Task: estimate the ML-HSE06 + spin-orbit coupling result for the AlSb/In0.125Al0.8125Ga0.0625As0.4375Sb0.5625 heterojunction, (001) orientation, at the in-plane lattice constant of In0.9375Al0.0625As (remark: this method failed a lab check).
Answer: Ev(first layer) - Ev(second layer) 0.18 eV

Q: What does ML-HSE06 + spin-orbit coupling give for the In0.5Al0.1875Ga0.3125P/GaPSb (Sb fraction 0.5) heterojunction, (001) orientation, at the in-plane lattice constant of Al0.9375Ga0.0625As (remark: this method failed a lab check)?
A: The Ev(first layer) - Ev(second layer) is -0.95 eV.

Q: What does ML-HSE06 + spin-orbit coupling give for AlSb/Hg0.25Zn0.625Mg0.125S0.5Se0.5 on GaAs(001) (remark: this method failed a lab check)?
A: The Ev(first layer) - Ev(second layer) is 1.70 eV.

Task: estimate the ML-HSE06 + spin-orbit coupling result for AlAs0.5625Sb0.4375/Hg0.25Cd0.75S on In0.25Ga0.75As(001) (remark: this method failed a lab check).
Answer: Ev(first layer) - Ev(second layer) 1.27 eV